Learned estimates of DFT results for known or invented materials (not simulated directly):

Calculations on Ir$_{2}$GaW [No. 123] with ML-r2SCAN yield a degree of transport spin polarisation of 6 %.
With ML-r2SCAN+rVV10, we obtain for OsPdS$_{3}$ [No. 10] a degree of transport spin polarisation of 9 %.
With ML-r2SCAN, we obtain for IrPt2Zn4 [Cmmm] a degree of transport spin polarisation of 10 %.
With ML-r2SCAN, we obtain for Sc2MnRu2 [Immm] a degree of transport spin polarisation of 2 %.
Calculations on VNb$_{2}$O$_{4}$ [No. 12] with ML-r2SCAN+U yield a degree of transport spin polarisation of -14 %.
With ML-r2SCAN, we obtain for CoFe$_{2}$MnB$_{2}$ [No. 42] a degree of transport spin polarisation of 45 %.
Calculations on Rh$_{4}$CoLiBa$_{6}$S$_{18}$ [No. 8] with ML-r2SCAN yield a degree of transport spin polarisation of -28 %.
Calculations on Re$_{4}$W$_{5}$Ti [No. 166] with ML-r2SCAN yield a degree of transport spin polarisation of -4 %.
Calculations on Cu8Ga7SiO16 [C2/m] with ML-r2SCAN yield a degree of transport spin polarisation of -50 %.
With ML-r2SCAN, we obtain for Sb$_{5}$Ir$_{4}$Pd$_{15}$ [No. 2] a degree of transport spin polarisation of 14 %.
Calculations on CuTa$_{2}$B$_{2}$ [No. 65] with ML-r2SCAN yield a degree of transport spin polarisation of 1 %.
With ML-r2SCAN+rVV10, we obtain for U$_{2}$TlSe$_{6}$ [No. 71] a degree of transport spin polarisation of -30 %.
With ML-r2SCAN, we obtain for Ti$_{3}$CrCd$_{2}$S$_{8}$ [No. 166] a degree of transport spin polarisation of 88 %.
With ML-r2SCAN, we obtain for Nb3Cu2Pb2 [I4/mmm] a degree of transport spin polarisation of 4 %.
With ML-r2SCAN, we obtain for Gd3InRu4O14 [Pc] a degree of transport spin polarisation of -33 %.
Calculations on URuCu [R-3] with ML-r2SCAN yield a degree of transport spin polarisation of -34 %.